Approximate values: calculated results with some random noise added.

Here the Em (3D, upper bound) for diffusion of Y-site Ti via Y vacancies in rhombohedral YOF (-2 charge state) (remark: In r2SCAN the search met a form with two or more host atoms on other elements' sites, 2.3 eV under the path's top; The lowest form's or the saddle's largest moves, in the smaller cell and then in HSE06, add up to over 0.8 Å, so HSE06's value is less sure) is given by approximate r2SCAN as 4.55 eV.
The Em (3D, upper bound) obtained with approximate r2SCAN for Ru migration by the interstitial mechanism in HfSiO4 (I41/amd, zircon-type, charge +1, unpaired electrons: 1) (remark: If the spin changes on the way, to 3 unpaired electrons, the barrier in r2SCAN could be as low as 1.05 eV; If the spin changes on the way, to 3 unpaired electrons, the barrier in HSE06 could be as low as 1.08 eV) is about 3.63 eV.
The approximate r2SCAN Em (3D, upper bound) for Gaᵢ migration in zircon-type ZrSiO₄ (+1 charge state) is 2.04 eV.
As for Znᵢ migration in rhombohedral YOF (+2 charge state), the Em (3D, upper bound) with approximate r2SCAN comes out at about 3.4 eV.
Approximate r2SCAN | F migration by the interstitial mechanism in GeO2 (P3121, α-quartz, charge +1) | Em (3D, upper bound) | about 1.45 eV
Turning to Taᵢ migration in ordered ferroelectric Hf₀.₅Zr₀.₅O₂ (+2 charge state, unpaired electrons: 1), the approximate r2SCAN upper limit of the migration energy within the (0 1 0) plane amounts to 2.48 eV.
Next is Auᵢ migration in θ-Al₂O₃ (-1 charge state) (remark: In r2SCAN a form with the displaced host atom further from the guest, or the host further rearranged, lies up to 0.5 eV below the lowest compact form), where approximate r2SCAN puts the upper limit of the migration energy within the (2 0 1̄) plane at about 3.34 eV.
Next is Si migration by the interstitial mechanism in HfO2 (Pca21, polar orthorhombic, charge 0), where approximate r2SCAN puts the upper limit of the migration energy within the (0 1 0) plane at about 1.37 eV.
Here the Em (3D, upper bound) for Geᵢ migration in β-Ga₂O₃ (+2 charge state) is given by approximate r2SCAN as about 2.30 eV.
Note on diffusion of Ti-site Mg via Ti vacancies in anatase TiO₂ (-6 charge state) (remark: The guest and the vacancy have formal charges of one sign, so they may repel, and be kept together only by the definition): Em (3D, upper bound) with approximate r2SCAN is 2.21 eV.
Here the Em (3D, upper bound) for Inᵢ migration in α-quartz GeO₂ (+3 charge state) is given by approximate r2SCAN as about 1.42 eV.
Property: Em (3D, upper bound); system: Alᵢ migration in rutile SnO₂ (+3 charge state); approximate r2SCAN value: about 2.3 eV.
According to approximate r2SCAN, the Em (3D, upper bound) for Cuᵢ migration in rhombohedral TaLiO₃ (+1 charge state) equals 1.07 eV.
